According to ML-DFT-r2SCAN, the (310) surface of Na3Fe4O12 (Im-3) has a surface energy per unit area of 0.7 J/m². At the ML-r²SCAN+rVV10 level, the (11-20) facet of CsRbPb<sub>2</sub>Sb<sub>2</sub> (P3m1) shows a surface energy per unit area of 0.4 J/m². According to ML-DFT-r2SCAN, the (11-23) surface of La3Cu6Sn2Si3 (P63/m) has a surface energy per unit area of 1.2 J/m². At the ML-DFT-PBEsol level, the (151) facet of TiSi<sub>2</sub> (Cmcm) shows a surface energy per unit area of 1.9 J/m².